## monoclinic La6TaBiSb2S5 (space group #12)
ML-r2SCAN+rVV10 results
E_coh with spin-orbit coupling: 5.55 eV per atom

## tetragonal YIr2Sn2 (space group #129)
ML-DFT-r2SCAN results
first-moment Debye temperature: 244 K

## LaMn9Au3 (space group C2/m)
ML-DFT-r2SCAN results
λ × ρ0: 28.1 ×10⁻¹⁶ Ω m²

## monoclinic Ca7Ni17O24 (space group #6)
ML-DFT-r2SCAN results
speed of sound (longitudinal): 7.18 km s⁻¹

## Mg3Ti2In15Fe3Pt10 (space group P4/mmm)
ML-DFT-r2SCAN results
interband contribution to ε2 at 3 eV: 13.3

## monoclinic ScTi3In4Pd3S12 (space group #13)
ML-DFT-r2SCAN results
elastic modulus c33: 95 GPa

## orthorhombic GeTe2 (space group #64)
ML-r2SCAN+rVV10 results
visible light transmittance of a 10 nm film: 38.3 %

## tetragonal CuIn5Se4S4 (space group #111)
ML-r2SCAN+rVV10 and r2SCAN results
maximum squared thickness-shear coupling factor: 3.3 %